Surrogate-model predictions

ML-r²SCAN+rVV10 run on Pt₂Ge (112̄1) [P6̄2m]/discandium carbide (0001) [P3̄m1] junction finished: work of separation = 4.08 J/m²
ML-r²SCAN+rVV10 run on RuGe (100) [P2₁3]/hafnium oxide (110) [Fm3̄m] junction finished: work of separation = 1.36 J/m²
ML-r²SCAN+rVV10 run on SrMg₂As₂ (0001) [P3̄m1]/calcium cyanamide (011̄2) [R3̄m] junction finished: work of separation = 0.87 J/m²
ML-r²SCAN+rVV10 run on molybdenum mononitride (101̄1) [P6₃mc]/tungsten carbide (101̄0) [P6̄m2] junction finished: work of separation = 4.3 J/m²
ML-r²SCAN+rVV10 run on TbHg (110) [Pm3̄m]/thulium (0001) [P6₃/mmc] junction finished: work of separation = 2.4 J/m²
ML-r²SCAN+rVV10 run on Co₂MnGa (110) [Fm3̄m]/lead zirconate (001) [Pbam] junction (remark: this method failed a lab check: work of separation) finished: work of separation = 1.74 J/m²
ML-r²SCAN+rVV10 run on rhodium (100) [Fm3̄m]/Hf₅Ge₃ (101̄1) [P6₃/mcm] junction finished: work of separation = 5.14 J/m²
ML-r²SCAN+rVV10 run on platinum (111) [Fm3̄m]/zirconium dodecaboride (111) [Fm3̄m] junction finished: work of separation = 4.88 J/m²
ML-r²SCAN+rVV10 run on tungsten carbide (112̄0) [P6̄m2]/aluminum diboride (101̄1) [P6/mmm] junction finished: work of separation = 3.61 J/m²
ML-r²SCAN+rVV10 run on Ir₃Si (101) [I4/mcm]/calcium metaantimonate (112̄0) [P3̄1m] junction (remark: this method failed a lab check: work of separation) finished: work of separation = 2.22 J/m²
ML-r²SCAN+rVV10 run on Fm-3m Pt(111) on F-43m BP(100) (remark: this method failed a lab check: work of separation) finished: work of separation = 4.38 J/m²
ML-r²SCAN+rVV10 run on iron platinum (001) [P4/mmm]/zinc silicon arsenide (110) [I4̄2d] junction (remark: this method failed a lab check: work of separation) finished: work of separation = 3.09 J/m²
ML-r²SCAN+rVV10 run on titanium monoxide (201) [C2/m]/CuAl (112̄) [C2/m] junction finished: work of separation = 2.23 J/m²
ML-r²SCAN+rVV10 run on palladium (100) [Fm3̄m]/AlInN₂ (100) [Pmc2₁] [wurtzite (11-20)] junction (remark: this method failed a lab check: work of separation) finished: work of separation = 2.55 J/m²
ML-r²SCAN+rVV10 run on CuAu (101) [P4/mmm]/niobium diboride (101̄1) [P6/mmm] junction finished: work of separation = 2.57 J/m²
ML-r²SCAN+rVV10 run on CuAu (101) [P4/mmm]/AgScO₂ (011̄2) [R3̄m] junction (remark: this method failed a lab check: work of separation) finished: work of separation = 1.1 J/m²
ML-r²SCAN+rVV10 run on ErMg (111) [Pm3̄m]/NbRh₃ (100) [Pm3̄m] junction finished: work of separation = 4.07 J/m²
ML-r²SCAN+rVV10 run on arsenic (0001) [R3̄m]/PtIn₂ (111) [Fm3̄m] junction finished: work of separation = 0.76 J/m²
ML-r²SCAN+rVV10 run on tantalum diboride (101̄1) [P6/mmm]/tantalum (110) [Im3̄m] junction finished: work of separation = 4.52 J/m²
ML-r²SCAN+rVV10 run on I-4 Zr3Te(110) on Pnma LaLuO3(100) (remark: this method failed a lab check: work of separation) finished: work of separation = 2.07 J/m²
ML-r²SCAN+rVV10 run on ScNi₂ (110) [Fd3̄m]/magnesium (0001) [P6₃/mmc] junction finished: work of separation = 2.64 J/m²
ML-r²SCAN+rVV10 run on Pnma PdSi(101) on P4/mmm TaRu(110) finished: work of separation = 3.88 J/m²
ML-r²SCAN+rVV10 run on Pm-3m YPt3(100) on Im-3m Mo(100) finished: work of separation = 4.96 J/m²
ML-r²SCAN+rVV10 run on PdHg (101) [P4/mmm]/AgCu₂PS₄ (010) [Pmn2₁] junction (remark: this method failed a lab check: work of separation) finished: work of separation = 0.84 J/m²